# Approximate values from a learned model for materials that may not exist

crystal  space group  method  result
Si14H14CuN4O8  P-1  ML-r2SCAN+rVV10 shifted to the HSE06 gap  birefringence at a wavelength of 589 nm 0.110
ZnRh6In4  P-6m2  ML-r2SCAN meta-GGA  ε_2^inter(5 eV) 7.37
ordered Ti7Ta0.5Nb0.5  P1  ML-r2SCAN meta-GGA  C11 173 GPa
Na6SnWSe8  F-43m  ML-r2SCAN meta-GGA  polaron mass for electrons 1.52 m_e
RbCoH4  Cmc21  ML-PBEsol+U  highest transverse thin-film piezoelectric coefficient e_31,f 0.254 C/m2
Ca2ZnTe6  C2/m  ML-r2SCAN+rVV10  ε_2^inter(1.25 eV) 11.4
ordered CeIn0.75Al0.25  P4/mmm  ML-r2SCAN meta-GGA  mean interband ε″ (800–2500 nm) 38.2
Nd4PTe3  P4/mmm  ML-r2SCAN meta-GGA  ε_2^inter(1.5 eV) 3.20